## WInBa₃LiO₈ in Cmcm
ML-HSE06 results
estimated band-gap energy: 4.26 eV

## SnTl₂Se₅ in Pbam
ML-HSE06 results
estimated band-gap energy: 0.19 eV

## Ag₂RaSiS₄ in I222
ML-HSE06 results
estimated band-gap energy: 1.99 eV

## VBe16Ge15As32 in P-4
ML-HSE06 results
estimated band-gap energy: 1.02 eV

## La2VNiO6 in F-43m
ML-HSE06 results
estimated band-gap energy: 2.55 eV

## Cu3S2F2 in P21/c
ML-HSE06 results
estimated band-gap energy: 1.16 eV

## Lu6WO12 in R-3
ML-HSE06 results
estimated band-gap energy: 4.32 eV

## Sc₂Ge₂Te₃S₃ in P1
ML-HSE06 results
estimated band-gap energy: 1.17 eV